Estimates, from a fitted model

# ML-estimated band-gap energy [electronvolts]
Sr2LaGaS5 | 3.16
NiS1.98Se0.02 | 0.44
Ba1.7Ca0.3Zn0.2B2S5.2 | 3.42
ScKZrS4 | 1.97
Ba5Ti5Si4CO25 | 3.40
KMgSbSe3 | 1.74
CaVS3 | 0.73
Ba(HSeO3)2 | 4.86